Predictions of a model fitted to DFT for known or invented materials:

[ML-r2SCAN with HSE06 band edges] monoclinic CaC₂ (C2/c), carbon self-interstitial (remark: further charges may be stable): (+1/0) CTL above the VBM = 2.07 eV
[ML-HSE] monoclinic RhNbF₈ (C2/c): high-frequency dielectric constant = 2.68
[ML-r2SCAN+D3] gallium-arsenic-selenium glass (26 at.% Ga, 10 at.% As and 64 at.% Se) (remark: a learned potential made the glass): energy of formation = -0.37 eV/atom
[ML-r²SCAN] mullite-type Al₅O₆(BO₃), (110) face, from the bulk band edges: valence band maximum below the vacuum level = 8.44 eV
[ML-r²SCAN] tetragonal BeZnS₂ (I4̄2d), (102) face: surface energy per unit area = 0.62 J m⁻²
[ML-r²SCAN] Al-Ca-P-B-O glass (cation ratio Al:Ca:P:B = 50:30:12:8) (remark: a learned potential made the glass): DC dielectric constant = 8.4
[ML-r²SCAN] lead-silicon glass (14 at.% Pb and 86 at.% Si) (remark: a learned potential made the glass): DC dielectric constant = 17.8
[ML-r²SCAN] rhombohedral NiRh₃B₃ (R3̄), (32̄1̄2) face: adsorption energy of H₂O calculated with the r²SCAN functional = -0.67 eV
[ML-HSE06+SOC] CdₓMg₁₋ₓTe (x = 0.5625)/HgₓMg₁₋ₓTe (x = 0.125) heterostructure grown on CdS(001) (remark: this method failed a lab check): barrier height for holes going from Cd₀.₅₆₂₅Mg₀.₄₃₇₅Te to Hg₀.₁₂₅Mg₀.₈₇₅Te = 0.25 eV
[ML-r²SCAN] tetragonal TaTiAtRh₁₂Au (P4mm): bulk modulus = 189 GPa
[ML-r²SCAN] orthorhombic Sc₅SbS₄ (Immm), (010) face: work function = 3.06 eV
[ML-r²SCAN] hexagonal Rh₂Ga (P6̄2m): G = 68 GPa
[ML-r2SCAN+rVV10] silver-silicon-antimony-tellurium glass (8 at.% Ag, 29 at.% Si, 20 at.% Sb and 43 at.% Te) (remark: a learned potential made the glass): mass per unit volume = 5.24 g/cm^3
[ML-r2SCAN+rVV10] amorphous Sb37Ge26S37 (remark: a learned potential made the glass): mass per unit volume = 4.59 g/cm^3
[an ML model of a dielectric-dependent hybrid+SOC] sodium niobate/NaTaₓSb₁₋ₓO₃ (x = 0.5) heterostructure grown on SrZr₀.₅Sn₀.₅O₃(001) (remark: this method failed a lab check): barrier height for electrons going from NaNbO₃ to NaTa₀.₅Sb₀.₅O₃ = 0.90 eV
[ML-r2SCAN+rVV10 with HSE06 band edges] BaMg2Sb2 (P-3m1), Cs on Ba's site (remark: further charges may be stable): (+1/0) CTL above the VBM = 0.01 eV
[ML-r2SCAN+rVV10] B-Si-Mg-O glass (cation ratio B:Si:Mg = 47:45:8) (remark: a learned potential made the glass): modulus of elasticity = 44.1 GPa
[ML-HSE06+SOC] AlₓIn₁₋ₓAs (x = 0.125)/InₓAl₁₋ₓP (x = 0.3125) heterostructure grown on GaAs(001) (remark: this method failed a lab check): barrier height for holes going from Al₀.₁₂₅In₀.₈₇₅As to In₀.₃₁₂₅Al₀.₆₈₇₅P = 1.01 eV
[ML-r²SCAN] orthorhombic LuRuGe₂ (Pbam): bulk modulus = 138 GPa
[ML-r²SCAN] Ni₃Pb electrode on amorphous hafnium oxide (remark: a learned potential made the glass; this method failed a lab check): effective gate work function φ_m,eff = 4.16 eV
[ML-r²SCAN] hexagonal Ni (P6₃/mmc), dilute-limit Pd incorporation: solution energy relative to the elemental solute = 0.26 eV
[ML-r2SCAN+rVV10] potassium tantalate (110) on PtSn(101̄0) (remark: this method failed a lab check): ideal work of separation = 0.76 J m⁻²
[ML-r²SCAN] Sr2Sc2In3 (P-4m2): bulk modulus = 40.4 GPa
[ML-HSE] rhombohedral MgGa₄As₄Se (R3m), antisite selenium on the arsenic sublattice (remark: further charges may be stable): (+1/0) CTL above the VBM = 1.48 eV